Estimates, from a fitted model

Columns: ML-estimated energy gap [eV]; ML-estimated modulus of compression [GPa]; ML-estimated thermal conductivity k [W/(cm K)]; ML-estimated volume per atom [Å³ per atom]; ML-estimated electronic dielectric constant
Hg0.7Zn0.3Se, 0.47, 55, 0.0093, 26.6, 9.5
AsHgSe3, 1.6, 30, 0.0067, 25.9, 10.3
Sr3Sm2As4S16, 2.3, 36, 0.0094, 24.4, 5.5
TaCu3SSe3, 2.4, 42, 0.0265, 21.8, 6.0
SbRuS, 1.0, 130, 0.104, 18.11, 17.8
rhombohedral GaSe0.06Te0.94 [R3m, #160], 1.5, 33, 0.053, 29.4, 9.0
GaAs0.98Bi0.02, 1.2, 73, 0.201, 22.8, 11.5
LaAgSSe, 2.1, 58, 0.0093, 24.3, 7.4